Values estimated by a neural network:

At the ML-DFT-r2SCAN level, Ra4MgO5 (space group C2/m, monoclinic) shows an isotope-pure κph at room temperature, averaged over directions (BTE, r2SCAN) of 1.2 W m-1 K-1.
According to ML-DFT-HSE06, ZnScAlZrN4 (space group P-1) has a predicted E_gap of 2.7 eV.
At the ML-DFT-r2SCAN level, the (104) surface plane of Ta2NaRbO6 (space group P4/mmm, tetragonal) shows a surface energy of 1.0 J m⁻².
At the ML-DFT-r2SCAN level, the (110) surface plane of AuIr4Sr (space group F-43m, cubic) shows a surface energy of 1.5 J m⁻².
At the ML-DFT-r2SCAN level, the (210) surface plane of PdAcH3 (space group Pm-3m, cubic) shows a surface energy of 0.9 J m⁻².
According to ML-DFT-r2SCAN, In2SbAsPt6Au6 (space group Pmm2) has a predicted E_gap of 0.0 eV.
According to ML-r²SCAN+rVV10, the (40-41) surface of Pb6CdTe7 (space group R-3) has a surface energy of 0.4 J m⁻².
At the ML-DFT-r2SCAN level, amorphous Ni77Nb23 oxide (remark: a learned potential made the glass) shows a static relative permittivity of 16.
At the ML-DFT-r2SCAN level, a neutral Mo vacancy in TaMo3 (space group Pm-3n, cubic) (μ_Mo at the Mo-rich limit) shows an E_form of 3.4 eV.
At the ML-DFT-r2SCAN level, the (10-11) surface of Fe3Co2Ge (space group P-3m1) shows a surface energy of 2.4 J m⁻².
According to ML-DFT-HSE06, CrCaKCl6 (space group P21, monoclinic) has a predicted E_gap of 4.1 eV.
According to ML-r²SCAN+U+rVV10, SrSeF (space group C2/m, monoclinic) has a G-modulus of 25 GPa.
At the ML-DFT-r2SCAN level, 66.7TiO2–18.7Sc2O3–14.7La2O3 glass (mol%) (remark: a learned potential made the glass) shows a per-atom formation energy of -3.2 eV per atom.
According to ML-r²SCAN, quasi-harmonic to first order, Ge3Co4 (space group P-43m, cubic) has a mean linear thermal expansion coefficient at room temperature from r2SCAN of 14 ppm/K.
At the ML-DFT-r2SCAN level, tungsten mononitride in contact with aluminum nitride (0001) shows an interface energy of -0.1 J m⁻².
At the ML-DFT-HSE06 level, BiInAl2S6 (space group C2/c) shows a high-frequency dielectric constant of 6.6.